Approximate values from a learned model for possibly hypothetical materials

crystal, space group, system, theory, remark, result
NbSi2 on AlGaN2(0001), -, -, ML-r2SCAN, -, interface energy 1.84 J/m²
SrRhCl, R-3m, -, ML-r2SCAN+rVV10, -, estimated band gap 0.00 eV
NiAl(110) on Sb2O3(100), -, -, ML-r2SCAN+rVV10 with HSE06 band edges, -, electron barrier 1.14 eV
Rh(001) on In2O3(110) (bixbyite structure), -, -, ML-r2SCAN+rVV10 with HSE06 band edges, -, electron barrier 0.00 eV
Ba4Nb6O13, I4/mmm, -, ML-r2SCAN, -, resistivity at 300 K 30.5 μΩ cm
Bi(0001) on Li2SiO3(100), -, -, ML-r2SCAN+rVV10 with HSE06 band edges, -, electron barrier 4.10 eV
β-Al0.5In0.5GaO3/β-Al1.5In0.5O3 heterojunction on β-Sc0.75Ga1.25O3(010), -, -, an ML model of a dielectric-dependent hybrid with spin–orbit coupling, this method failed a lab check, electron barrier from the first layer into the second 0.96 eV
P63/mmc GaS(0001) on R3m GeTe(11-20), -, -, ML-r2SCAN+rVV10 with HSE06 band edges, -, valence offset (film less substrate) -1.34 eV
La3PaFe12Mo4C18, R3m, -, ML-r2SCAN, -, shear modulus 98 GPa
Sr3GaN3, Pnma, -, ML-HSE06, -, estimated band gap 1.91 eV
Zr3Ir2CuRe2Al, Amm2, -, ML-r2SCAN, -, plasma frequency 2.96 eV
Sr3SnO4, Pbcm, "F(O) defect, growth conditions giving the lowest defect formation energy", ML-r2SCAN with HSE06 band edges, further charges may be stable, formation energy with Fermi level in mid gap 0.63 eV
GaAs0.1875Sb0.8125/InAs0.8125Sb0.1875 heterojunction on InP(110), -, -, ML-HSE06 with spin–orbit coupling, this method failed a lab check, electron barrier from the first layer into the second -0.73 eV
KSnPS4, P21/c, "Br(S) defect, growth conditions giving the lowest defect formation energy", ML-r2SCAN with HSE06 band edges, further charges may be stable, formation energy with Fermi level in mid gap 1.08 eV
YTe contact to BAs(001), -, -, ML-r2SCAN, -, interface energy -0.09 J/m²
Pt3Sn(111) on MgCO3(10−14), -, -, ML-r2SCAN+rVV10 with HSE06 band edges, -, electron barrier 3.33 eV